ML-r2SCAN+rVV10 with HSE06 band edges predicts that monolayer TiS3 on Re(0001) (remark: this method failed a lab check) has an n-type SBH of 0.02 eV.
ML-DFT-r2SCAN predicts that La3TaO7 (space group #65) has a me* of 1.72 m0.
ML-r2SCAN with HSE06 band edges predicts that the NbNi3/GaN(10-10) interface (remark: this method failed a lab check) has an n-type SBH of 0.92 eV.
ML-r2SCAN+rVV10 with HSE06 band edges predicts that Pm-3n V3Si(111) on P42/ncm AuI(001) (remark: this method failed a lab check) has an n-type SBH of 1.70 eV.
ML-DFT-r2SCAN gives the (001) surface of Mg3Ag4Zn4 (space group I4/mmm) a γ_surf of 0.91 J/m^2.
ML-r2SCAN with hybrid band edges predicts that Zr0.3Ti0.7O2 on 1L WS2 (remark: a learned potential made the glass; this method failed a lab check) has a conduction band offset (Ti0.7Zr0.3O2 minus WS2) of 0.29 eV.
ML-r2SCAN+rVV10 predicts that RuAl(110) on a molybdenum disilicide-type MoSi2(001) substrate (remark: this method failed a lab check) has a separation work of 4.20 J/m^2.
ML-DFT-PBEsol predicts that Y2Ti2IrIn (110) (space group #123) has a vacuum work function of 3.70 eV.
ML-DFT-r2SCAN predicts that the Sc5Pb3/Si(100) interface, with Pt segregation has an interface energy per unit area of -0.30 J/m^2.
ML-r2SCAN+rVV10 gives Cu(001) on an anti-anatase-type Mo2N(101) substrate (remark: this method failed a lab check) a separation work of 2.96 J/m^2.
ML-r2SCAN+rVV10 with HSE06 band edges gives the 1L SnS/PdTe2 interface (remark: this method failed a lab check) an n-type SBH of 1.31 eV.
ML-DFT-r2SCAN gives Sc3S2 (space group #164) a bulk resistivity at room temperature of 58 micro-ohm cm.
ML-DFT-r2SCAN gives amorphous Ca55La27Ti18 (remark: a learned potential made the glass) a per-atom formation energy of 0.19 eV atom⁻¹.
ML-DFT-r2SCAN predicts that NaCr3S5 (space group #12) has a predicted band gap of 1.28 eV.
ML-DFT-r2SCAN predicts that amorphous SiO2/HfO2 with a dipole layer of Bi oxide (3.6×10¹⁴ cations/cm²) (remark: a learned potential made the glass; this method failed a lab check; the HfO2 is largely crystalline) has a ΔVth of -0.719 V.
ML-DFT-HSE06 gives Sr2Pt7O16 (space group #148) a static dielectric constant κ of 10.2.